# Properties predicted by machine learning

ML-DFT-r2SCAN run on intermetallic Hf10Sn7 (space group P-31m, trigonal) finished: bulk modulus = 119 GPa
ML-DFT-HSE06 run on LiSr4Hf4N8F (space group P4nc, tetragonal) finished: predicted band gap = 1.82 eV
ML-r2SCAN+rVV10 run on a-Ti0.43Ca0.32Nb0.25O1.805 (remark: a learned potential made the glass) finished: density = 3.92 g/cm³
ML-r2SCAN with HSE06 band edges run on Ca2HfTiGe2O10 (space group P-1, triclinic), substitutional Al impurity at the Ti site (Al_Ti), under the most favorable growth conditions for the defect (remark: further charges may be stable) finished: formation energy with Fermi level in mid gap = 0.59 eV
ML-r2SCAN+rVV10 run on ScPd3(110)/IrGe(101) junction (remark: this method failed a lab check) finished: work of separation = 3.53 J/m²
ML-r2SCAN+rVV10 run on berlinite-structured gallium phosphate (01−12) with a titanium(0001) overlayer (remark: this method failed a lab check) finished: work of separation = 3.13 J/m²
ML-DFT-r2SCAN run on intermetallic Sc2Rh4GaAl (space group P4/mmm, tetragonal) finished: plasma frequency = 2.75 eV
ML-r2SCAN with HSE06 band edges run on Sr2TiO3F2 (space group P4/nmm, tetragonal), substitutional Al impurity at the Ti site (Al_Ti) (remark: further charges may be stable) finished: transition level above valence band (0/-1) = 1.01 eV
ML-DFT-r2SCAN run on yttrium niobium selenide YNbSe2 (space group P-31m, trigonal) finished: formation energy = -1.38 eV/atom
ML-HSEsol run on Sn8Be7ZnTe16 (space group P-1) finished: formation energy = -0.30 eV/atom
ML-r2SCAN with HSE06 band edges run on Fe3Si on Si(001), with segregated Y (remark: this method failed a lab check) finished: electron barrier = 0.33 eV
ML-DFT-r2SCAN run on intermetallic La4Mo (space group I4/m, tetragonal), (310) surface plane finished: work function = 2.85 eV
ML-r2SCAN with HSE06 band edges run on TiZn2/α-Ga2O3(0001) interface (remark: this method failed a lab check) finished: electron barrier = 0.19 eV
an ML model of the study of adsorption in HSE06+D4 (starting from r2SCAN's structures) run on Ga4Tm4Ta2Mo6In2C9 (space group C2/m, monoclinic), (001) surface plane finished: adsorption energy of O by HSE06+D4 = -0.01 eV
ML-DFT-HSE06 run on SnO(TeO4) (space group Pnma, orthorhombic) finished: predicted band gap = 2.77 eV
ML-r2SCAN+rVV10 run on X1 oxyorthosilicate-structured lanthanum oxyorthosilicate (−101) with a cerium(001) overlayer (remark: this method failed a lab check) finished: work of separation = 1.31 J/m²